Output of a DFT surrogate for known or invented materials (not simulated directly)

amorphous Bi37B36Si27 oxynitride with 36% N by ML-r²SCAN (remark: a learned potential made the glass) => low-frequency dielectric constant 13
SrAl2Si2 (P-3m1), Al–Si exchange defect, charge: 0 by ML-r²SCAN => ΔE for site exchange of a nearby atom pair 1.9 eV
Cu(111) bonded to Ga2O3(11−20) (corundum type) by ML-r2SCAN+rVV10 with HSE06 band edges => electron barrier height 0.8 eV
monolayer WSe2 on Ag(111) by ML-r2SCAN+rVV10 with HSE06 band edges (remark: this method failed a lab check) => electron barrier height 0.5 eV